Learned estimates of DFT results (not simulated directly):

When YIrSe3 [R-3, #148] is calculated with ML-r2SCAN and r2SCAN+rVV10, the high-frequency dielectric constant ε∞ is 12. When a GaAs1−xSbx (x = 0.375)/AlxGa1−xAs (x = 0.6875) heterostructure, (110) orientation, at the in-plane lattice constant of AlAs0.125P0.875 is calculated with ML-HSE06 with spin–orbit coupling (remark: this method failed a lab check), the Ec(Al0.6875Ga0.3125As) - Ec(GaAs0.625Sb0.375) is 0.0 eV. We ran ML-HSE06 on Cu3BO3 [C2/m, #12] and found that its predicted band-gap energy is 1.9 eV. When MgSi2SnSe2S5 [P21] is calculated with ML-r2SCAN, the bulk modulus B0 is 22 GPa. We ran ML-r2SCAN+rVV10 on monolayer PbI2 on Os(0001) and found that its unrelaxed work of separation W_sep is 0.6 J m-2. When InAlP2(001) contacted by YZn is calculated with ML-r2SCAN, the energy per unit interface area is -1.4 J m-2. We ran ML-r2SCAN on CdSe(0001) contacted by VZn3 and found that its energy per unit interface area is 0.6 J m-2. When ZnSiP2 [I-42d, #122] is calculated with ML-HSE06, on the structure from r2SCAN, the optical dielectric constant ε∞ calculated with HSE06 is 9. When tellurium on the mercury site in CaHgTe2 [I-42d, #122] is calculated with ML-r2SCAN+rVV10 with HSE06 band edges (remark: further charges may be stable), the donor level (+/0) above Ev is 0.5 eV. We ran an ML model of a dielectric-dependent hybrid with spin–orbit coupling on LaAl0.5In0.5O3/NaTaO3 on KTaO3(001) (remark: this method failed a lab check) and found that its Ev(LaAl0.5In0.5O3) - Ev(NaTaO3) is 0.0 eV. When an AlAs/InxGa1−xAs (x = 0.25) heterostructure, (001) orientation, at the in-plane lattice constant of GaAs is calculated with ML-HSE06 with spin–orbit coupling (remark: this method failed a lab check), the Ec(In0.25Ga0.75As) - Ec(AlAs) is -0.3 eV. When a Si0.6875Ge0.1875Sn0.125/Si1−xSnx (x = 0.03125) heterostructure, (110) orientation, at the in-plane lattice constant of Ge is calculated with ML-HSE06 with spin–orbit coupling (remark: this method failed a lab check), the Ev(Si0.6875Ge0.1875Sn0.125) - Ev(Si0.96875Sn0.03125) is 0.2 eV. When VAsSeSO8 [P-1, #2] is calculated with ML-r2SCAN, the hole eff. mass is 9 mₑ. We ran ML-r2SCAN on Tm on InP(001) and found that its energy per unit interface area is -3.4 J m-2. We ran ML-r2SCAN on the (110) surface plane of Sr4ZnSi3 [Pmm2, #25] and found that its surface formation energy is 0.7 J m-2. We ran ML-r2SCAN+rVV10 on amorphous Al0.58Hf0.34Ta0.08O1.75 (remark: a learned potential made the glass) and found that its Young's modulus is 151 GPa. When Er2Mg14Se7S10 [I-42d] is calculated with ML-r2SCAN+rVV10, the shear elastic modulus is 22 GPa. We ran ML-r2SCAN on garnet-type Ca3Zn3Te2O12 and found that its electronic dielectric permittivity εel (r2SCAN meta-GGA) is 3.6. When sulfur on the nitrogen site in Ce10Gd5Se6S12N3 [C2/m, #12] is calculated with ML-r2SCAN with HSE06 band edges (remark: further charges may be stable), the donor level (+/0) above Ev is 1.4 eV. We ran ML-DD-RSH-CAM on substitutional potassium on the barium site in Ba3Zr2O7 [I4/mmm, #139] (remark: further charges may be stable) and found that its acceptor level (0/-) above Ev is 1.7 eV. When Pt3IrB4 [Pm, #6] is calculated with ML-r2SCAN, the predicted band-gap energy is 0.0 eV. When amorphous Se0.71Sb0.17As0.12 is calculated with ML-r2SCAN+rVV10 (remark: a learned potential made the glass), the Young's modulus is 16 GPa. When the (01-12) surface plane of Ba3Bi2Te6 [R-3c, #167] is calculated with ML-r2SCAN, the ionisation energy is 4.7 eV. When hexagonal PdTe(10-10)/tetragonal SnO2(100) is calculated with ML-r2SCAN+rVV10 with HSE06 band edges (remark: this method failed a lab check), the ΦBn is -0.2 eV. We ran ML-r2SCAN+rVV10 on amorphous Si0.5B0.27Ti0.23O1.86 (remark: a learned potential made the glass) and found that its density (d) is 2.4 g cm⁻³. When niobium vacancy migration in Nb3Pd [I4/mcm, #140] (path: the easiest) is calculated with ML-r2SCAN on a learned potential's paths, the migration energy is 0.6 eV. When substitutional sodium on the calcium site in CaZn2O3 [Immm, #71] (in the growth that favours it most) is calculated with ML-r2SCAN with HSE06 band edges (remark: further charges may be stable), the formation energy (EF = Eg/2) is -0.3 eV. When MgCrV(PO4)2F2 [P-1] is calculated with ML-r2SCAN+U, the me* is 7 mₑ. When Ru-ended RuSi(111) with a Sb(0001) overlayer is calculated with ML-r2SCAN+rVV10 (remark: this method failed a lab check), the interfacial work of separation is 1.4 J m-2. When the (110) surface plane of Ni2CoSi [P4/mmm, #123] is calculated with ML-r2SCAN, the surface formation energy is 2.5 J m-2. When Ca and Y on each other's sites in CaY2O4 [Pnma] (charge: 0) is calculated with ML-r2SCAN, the defect formation energy E_form of a closely spaced antisite pair is 0.8 eV. We ran ML-r2SCAN+rVV10 on amorphous Al0.63Ti0.37O1.69 (remark: a learned potential made the glass) and found that its density (d) is 3.5 g cm⁻³.